Machine-learning estimates, not calculations

When Fd3̄m LaNi₂(110) grown on F4̄3m LiZnP(110) is calculated with ML-estimated r²SCAN+rVV10 (remark: this method failed a lab check: work of separation), the interfacial work of separation is 1.98 J m-2.
When R3̄ CaSnF₆(112̄0) grown on Pm3̄m BaZrO₃(100) is calculated with ML-estimated r²SCAN+rVV10, the interfacial work of separation is 0.76 J m-2.